Learned estimates of DFT results for real and hypothetical materials

According to ML-RPBE, the (1 3 0) facet of orthorhombic Ti3SnN (Cmcm, #63) has a RPBE adsorption energy of CO of -2.1 eV.